Machine-learning estimates, not calculations

- KErS2(0001) [R-3m] with a BaTiO3(100) [P4mm] overlayer: ML-predicted r2SCAN+rVV10 interfacial work of separation 0.59 J/m2
- TiSb2(112) [I4/mcm] with a SrHg(100) [Pm-3m] overlayer: ML-predicted r2SCAN+rVV10 interfacial work of separation 1.68 J/m2
- P-31c Ti6O(0001) on Fm-3m LaMg3(111): ML-predicted r2SCAN+rVV10 interfacial work of separation 2.72 J/m2
- GaN(110) [F-43m] with a CuAu3(110) [Pm-3m] overlayer: ML-predicted r2SCAN+rVV10 (remark: this method failed a lab check: work of separation) interfacial work of separation 1.93 J/m2
- I41/amd Sn(100) on P-3m1 CaCd2Sb2(01-11): ML-predicted r2SCAN+rVV10 (remark: this method failed a lab check: work of separation) interfacial work of separation 0.67 J/m2
- ZnF2(110) [P42/mnm] with a TaP(103) [I41md] overlayer: ML-predicted r2SCAN+rVV10 (remark: this method failed a lab check: work of separation) interfacial work of separation 0.62 J/m2
- KZnF3(110) [Pm-3m] with a SnS(100) [Pnma] overlayer: ML-predicted r2SCAN+rVV10 interfacial work of separation 0.37 J/m2
- MgWO4(−111)–Pt(001) interface: ML-predicted r2SCAN+rVV10 (remark: this method failed a lab check: a work of adhesion's change between two substrates) interfacial work of separation 0.92 J/m2
- I4/m Ti4O5(001) on P4/nmm LaSF(001): ML-predicted r2SCAN+rVV10 (remark: this method failed a lab check: work of separation) interfacial work of separation 1.02 J/m2
- P63/mmc Tc(10-10) on Pm-3m TbHg(100): ML-predicted r2SCAN+rVV10 interfacial work of separation 3.57 J/m2
- AlInP2(112) [P-4m2] [zincblende (110)] with a NdSe2(100) [P21/c] overlayer: ML-predicted r2SCAN+rVV10 interfacial work of separation 0.61 J/m2
- Rb2S5(001) [P212121] with a NaLuS2(0001) [R-3m] overlayer: ML-predicted r2SCAN+rVV10 interfacial work of separation 0.49 J/m2
- Na(110) [Im-3m] with a W2C(010) [Pbcn] overlayer: ML-predicted r2SCAN+rVV10 interfacial work of separation 1.86 J/m2
- I41/amd Sn(100) on Fm-3m PbTe(100): ML-predicted r2SCAN+rVV10 (remark: this method failed a lab check: work of separation) interfacial work of separation 0.56 J/m2
- CaGe2O5(010) [P-1] with a GaAs(111)B [F-43m] overlayer: ML-predicted r2SCAN+rVV10 interfacial work of separation 0.72 J/m2
- Al(001) on ZrSi(111) (FeB structure): ML-predicted r2SCAN+rVV10 (remark: this method has passed no lab check, and failed one on pairs that react) interfacial work of separation 2.44 J/m2
- Li2AgSb(110) [F-43m] with a Nb4O5(100) [P42/nmc] overlayer: ML-predicted r2SCAN+rVV10 (remark: this method failed a lab check: work of separation) interfacial work of separation 2.04 J/m2
- Hf2S(0001) [P63/mmc] with a PtSi(011) [Pnma] overlayer: ML-predicted r2SCAN+rVV10 interfacial work of separation 4.38 J/m2
- CaSnO3(0001) [R-3] with a Ta2O5(100) [C2/c] overlayer: ML-predicted r2SCAN+rVV10 interfacial work of separation 0.84 J/m2
- Al(100) [Fm-3m] with an YB4(110) [P4/mbm] overlayer: ML-predicted r2SCAN+rVV10 interfacial work of separation 2.7 J/m2
- Im-3m Li(100) on I41/a BaMoO4(112): ML-predicted r2SCAN+rVV10 (remark: this method failed a lab check: work of separation) interfacial work of separation 1.16 J/m2
- GeO2(101) [P42/mnm] with a Ta3B2(111) [P4/mbm] overlayer: ML-predicted r2SCAN+rVV10 (remark: this method failed a lab check: work of separation) interfacial work of separation 4.26 J/m2
- ScAlN2(100) [Pmc21] [wurtzite (11-20)] with a Rb2Se(111) [Fm-3m] overlayer: ML-predicted r2SCAN+rVV10 interfacial work of separation 0.52 J/m2
- P63/mmc Be(0001) on P63/mmc Ti2AlN(0001): ML-predicted r2SCAN+rVV10 interfacial work of separation 4.61 J/m2